Ga$_{2}$CaSiN$_{4}$ (I$\bar{4}$2m) was studied in ML-DFT (r2SCAN), where its hole mass equals 1.4 m_e.
Within ML-r²SCAN+rVV10, PaCs$_{3}$S$_{8}$ (I$\bar{4}$2m) is found to have a hole mass of 1.8 m_e.
Within ML-r²SCAN+U, monoclinic LiAcLaGaO6 (P21/m) is found to have a hole mass of 2.8 m_e.
SnCd$_{4}$Te$_{5}$ (I$\bar{4}$) was studied in ML-DFT (r2SCAN), where its hole mass equals 0.6 m_e.